# Properties predicted by machine learning for real and hypothetical materials

At the ML-r²SCAN+U level, GeW2O7 (space group P2/c) shows a modulus of elasticity in shear of 58 GPa.